Hg₂Sn₂AgZrRbSe₅ (R3̄m) by ML-r2SCAN with spin–orbit coupling → SOC-induced spin-splitting parameter α (conduction band) 0.000 eV Å
MgNaRbH₄ (P2₁/m) by ML-r2SCAN with spin–orbit coupling → SOC-induced spin-splitting parameter α (conduction band) 0.000 eV Å
RbTaO₅Se (Pbcm) by ML-r2SCAN with spin–orbit coupling → SOC-induced spin-splitting parameter α (conduction band) 0.000 eV Å
Au₂MgO₄ (I4₁/amd) by ML-r2SCAN with spin–orbit coupling → SOC-induced spin-splitting parameter α (conduction band) 0.000 eV Å
C₂₄H₁₆Be₂N₁₈ (P1̄) by ML-r2SCAN with spin–orbit coupling → SOC-induced spin-splitting parameter α (conduction band) 0.000 eV Å
SnCu₂Cs₄Se₂O₁₂ (Cmm2) by ML-r2SCAN with spin–orbit coupling → SOC-induced spin-splitting parameter α (conduction band) 0.064 eV Å
O6H8I2HgN2 (P-1) by ML-r2SCAN with spin–orbit coupling → SOC-induced spin-splitting parameter α (conduction band) 0.000 eV Å
Sb2O2S (R-3m) by ML-r2SCAN with spin–orbit coupling → SOC-induced spin-splitting parameter α (conduction band) 0.000 eV Å